Values estimated by a neural network for materials that may not exist (not simulated directly):

cubic Ta6GaSb(221) in No. 200 by ML-DFT (PBEsol) → electron work function 4.01 eV